formula, space group, system, method, remark, result
P-62m Pd2Si(10-10) on Pnma LaLuO3(100), -, -, ML-r2SCAN+rVV10 with HSE06 band edges, this method failed a lab check, n-type Schottky barrier 3.13 eV
Th₁₃N₁₄, P-1, -, ML-DFT-r2SCAN, -, Drude plasma energy ħΩ_p 3.68 eV
RhGe/AlN(000-1) metal-semiconductor junction, -, -, ML-DFT-r2SCAN, -, interfacial energy 2.16 J m⁻²
Mg₂Rh₃Sb, Cmmm, "neutral antimony vacancy (V_Sb), Sb-rich", ML-DFT-r2SCAN, -, ΔEf 2.51 eV
monoclinic HfZrO₄(10-2) [ferroelectric hafnia (210)] on tetragonal ZrO₂(100), -, -, ML-r2SCAN+rVV10 with HSE06 band edges, -, valence band step from ZrO₂ to HfZrO₄ 0.23 eV
rhombohedral SrNiF₆(11-20)/cubic Si(110) stack, -, -, ML-r2SCAN+rVV10, this method failed a lab check, W_sep 3.29 J m⁻²
CsPdZn, Pnma, -, "ML-r2SCAN+rVV10, from the Fermi surface", -, average unscreened plasma frequency 3.30 eV
amorphous Si–As (35 at.% Si and 65 at.% As), -, -, ML-r2SCAN+D3, a learned potential made the glass, energy of formation (E_form) -0.20 eV/atom
"amorphous Hf-Sr-Sc-O-N (cation ratio Hf:Sr:Sc = 64:22:14, N/(N+O) = 0.63)", -, -, ML-r2SCAN+rVV10, a learned potential made the glass, formation energy relative to the pure elements -2.37 eV/atom
W₂Si₃As₃S₄, P-6m2, -, ML-r2SCAN+rVV10, -, E_f -0.51 eV/atom
Co(0001) on TiO2-ended SrTiO3(001) (cubic perovskite structure), -, -, ML-r2SCAN+rVV10 with HSE06 band edges, -, n-type Schottky barrier 0.35 eV
cubic LaSe(100)/orthorhombic ZnCl₂(010) stack, -, -, ML-r2SCAN+rVV10, this method failed a lab check, W_sep 1.02 J m⁻²
AgMg2InSe4, Cm, "Mg on In's site, in the growth that favours it most", ML-r2SCAN+rVV10 with HSE06 band edges, further charges may be stable, defect formation energy with EF halfway between the VBM and CBM 0.23 eV
cubic Cs₂PbCl₆(111) contacted by cubic Rh(111), -, -, ML-r2SCAN+rVV10 with HSE06 band edges, this method failed a lab check, n-type Schottky barrier -0.11 eV
Ba₂SrZn₁₆Cu₅N₆, Pmm2, -, ML-DFT-r2SCAN, -, shear elastic modulus 42.8 GPa
ordered Cs₀.₅KRb₀.₅AgSb, Pm, -, ML-r2SCAN+rVV10, -, estimated energy band gap 1.44 eV